Estimates, from a fitted model

Columns: ML-estimated band-gap energy [eV]; ML-estimated formation energy [eV/atom]; ML-estimated Debye temperature Θ_D [K]; ML-estimated polycrystalline shear modulus [GPa]; ML-estimated average volume per atom [Å³ per atom]
FeBi2ClO4 (P4/mmm, tetragonal), 1.81, -1.43, 257, 32, 15.6
Fe0.02Ni0.98O, 3.73, -1.26, 591, 90, 9.1
Bi0.98La0.02OBr, 2.74, -1.23, 166, 22, 21
Cd2Te3I, 1.58, -0.37, 145, 11, 34
LaV2BiO8, 2.62, -2.55, 325, 36, 13.9
MgSi0.15Ge0.85P2, 2.06, -0.42, 400, 33, 22
NaZn0.75Cd0.25Sb, 0.48, -0.38, 193, 14, 25
K0.06Rb0.94VO3, 2.98, -2.43, 261, 14, 17.2
K2Te0.95Se0.05 (Fm-3m), 2.01, -1.23, 162, 7.0, 45
Nb3I15TeAsBr, 1.06, -0.45, 118, 7.4, 39
SrY2ZrS2O12, 5.73, -2.94, 432, 43, 13.0
La3YbTaVO11, 3.44, -3.56, 387, 58, 14.1
Zn0.98Hg0.02Ag2GeSe4, 1.58, -0.38, 196, 17, 24
Ca3CuRhS6 (C2/c), 1.33, -1.44, 309, 31, 19.9
Y4La0.08Sb0.92GaS9, 2.16, -1.79, 304, 31, 22
K2TiSeO6, 3.07, -2.06, 458, 46, 13.7
Sb0.76Bi0.24SI, 1.71, -0.34, 146, 12, 30
Cs2NaBi0.05Sb0.95Br6 (Fm-3m, cubic), 2.37, -1.46, 139, 8, 37
CrZn(GeN2)2 (Pna2_1, orthorhombic), 2.18, -0.37, 573, 100, 11.4
Te3Ge2Sb2Se2, 0.62, -0.22, 192, 20, 28
Al1.96Ge0.04ZnS4, 3.57, -1.29, 436, 45, 18.0
SrScAgO3, 3.60, -2.74, 370, 50, 14.5
ScCuTe2, 0.54, -0.92, 215, 25, 25
ZrSmO3, 3.94, -3.76, 484, 90, 13.5